crystal, symmetry, system, method, defect formation energy [eV]
Be1 C2 Nb4, Cmcm, "neutral Nb vacancy, Nb-rich chemical potentials", ML-r²SCAN, 4.11
Ba5 N6 Zr2, P1̄, "neutral Ba vacancy, Ba-rich chemical potentials", ML-r²SCAN, 3.87
C1 Ni1 O4, P2₁, "neutral O vacancy, O-rich chemical potentials", ML-r2SCAN+U, 2.13
As2 O1 Ra4, I4/mmm, "neutral Ra vacancy, Ra-rich chemical potentials", ML-r2SCAN+rVV10, 3.13
Na5Mo7N12, C2/m, "neutral N vacancy, N-rich", ML-r²SCAN, 1.13
Na2MnTeO6, P-31c, "neutral O vacancy, O-rich", ML-r2SCAN+rVV10, 3.23
Be3 Br1 K4 O12 V3, P4̄3n, "neutral O vacancy, O-rich chemical potentials", ML-r2SCANh, 5.61
RbNaS, Pnma, "neutral Rb vacancy, Rb-rich", ML-r2SCAN+rVV10, 3.10